# Values estimated by a neural network for known or invented materials (not first-principles results)

[ML-r²SCAN] VAu2 contact on Ge(111): interface energy = 0.61 J/m²
[ML-r²SCAN+U] ZrTi2O6 (P1): hole mass = 3.6 m_e
[ML-HSE] GaSe2 (#1), O_{Se} (remark: further charges may be stable): transition level above valence band (+1/0) = 0.19 eV
[ML-r²SCAN+rVV10] ordered Cd0.5Hg0.5Te(102) surface (#122): surface energy = 0.31 J/m²
[ML-r²SCAN+rVV10] Zn2MgS3 (#119) (remark: without LO-TO splitting): highest zone-center phonon = 378 cm⁻¹
[ML-r²SCAN+rVV10 with HSE06 band edges] Li(100)/HfS2(0001) (remark: this method failed a lab check): electron barrier = 0.22 eV
[ML-r²SCAN+rVV10] β-gallia-structured Ga2O3(100) covered by CoAl(110) (remark: this method failed a lab check): work of separation = 0.96 J/m²
[ML-r²SCAN, quasi-harmonic to first order] Al3Li4Cs5Se5O4 (#26): mean linear thermal expansion at 300 K by r2SCAN = 22.9 10⁻⁶/K
[ML-r²SCAN+rVV10 with HSE06 band edges] Cmcm Pd3S(001) on Pcca BiGaO3(001) (remark: this method failed a lab check): electron barrier = 0.88 eV
[ML-r²SCAN] CaMg (Pm-3m): phonon-limited resistivity at 300 K = 8.7 μΩ cm
[ML-r²SCAN] YIn3(AlO3)4 (P63mc), (21-30) surface, from the bulk band edges: ionization energy = 6.47 eV
[ML-r²SCAN+rVV10 with HSE06 band edges] Cu2CdSiTe4(001)/Te2SO7(010) heterostructure, coincidence cell 2: valence offset (film less substrate) = 4.36 eV
[ML-r²SCAN] Cu10Ti2Sc3P10(0001) surface (#156): work function = 4.79 eV
[ML-r²SCAN+rVV10] film of Sr2PdO3(001) on MgGeAs2(110) (remark: this method failed a lab check): work of separation = 0.67 J/m²
[ML-r²SCAN] SnNi4Y(100) surface (#65): work function = 4.13 eV
[ML-r²SCAN] PtRh2Ba6 (#162): phonon-limited resistivity at 300 K = 43.2 μΩ cm